Estimates, from a fitted model

compound | ML-estimated band gap [eV]
BiCa₃O₁₂P₃, 4.1
Be₄La₄Li₂O₁₁, 5.8
Al₁₂F₁₀O₁₅Zr, 7.5
Cs₆CuF₃₀Sc₄V₂, 3.6
Se₉Si₄, 1.7
Zn₀.₉₉Cu₀.₀₁O, 3.2
Cr₅CuIn₃S₆Te₅, 0.67
Ba₃S₈Sb₂Si, 2.2